triclinic C12H14O2Se in P-1, #2; ML-r2SCAN+rVV10 shifted to the HSE06 gap; direct absorption edge (α = 1 μm⁻¹): 4.02 eV